# Output of a DFT surrogate for real and hypothetical materials (not calculations)

With ML-DFT-HSE06, we obtain for C6H5ClN6 (Pc) a predicted E_g of 4.3 eV.

With ML-DFT-HSE06, we obtain for Cr2Mo3O12 (Pm, #6) a predicted E_g of 3.9 eV.

Calculations on La2Ni2O5 (C2/c) with ML-GW (G0W0@r²SCAN) yield a predicted E_g of 2.3 eV.

Calculations on CuIn2VO6 (R3) with ML-DFT-HSE06 yield a predicted E_g of 1.6 eV.

With ML-DFT-HSE06, we obtain for Li3LaSb2 (P-3m1, #164) a predicted E_g of 0.3 eV.

Calculations on YAuOSe (P63mc, #186) with ML-GW (G0W0@r²SCAN) yield a predicted E_g of 2.2 eV.

Calculations on B3RuTe7 (P4/mbm, #127) with ML-DFT-HSE06 yield a predicted E_g of 0.0 eV.

Calculations on Ga2CrO5 (C2/c, #15) with ML-DFT-HSE06 yield a predicted E_g of 2.1 eV.

With ML-DFT-HSE06, we obtain for RhIrGa (R-3m) a predicted E_g of 0.0 eV.

With ML-DFT-HSE06, we obtain for MoSiTeO8 (P-1, #2) a predicted E_g of 3.9 eV.

With ML-DFT-HSE06, we obtain for ordered CaSe0.75S0.25 (P3221, #154) a predicted E_g of 3.2 eV.

Calculations on LiHgNpO5 (C2/c) with ML-DFT-HSE06 yield a predicted E_g of 2.7 eV.

Calculations on Ac4Tc4Ag3RhO24 (P1) with ML-G0W0 with spin-orbit coupling yield a predicted E_g of 1.6 eV.

Calculations on Rh2Cd2B (Cmcm) with ML-DFT-HSE06 yield a predicted E_g of 0.0 eV.

With ML-DFT-HSE06, we obtain for RhPdSe4 (P21/c, #14) a predicted E_g of 0.0 eV.

With ML-DFT-HSE06, we obtain for ScSiIr5GeB2 (Pmc21) a predicted E_g of 0.0 eV.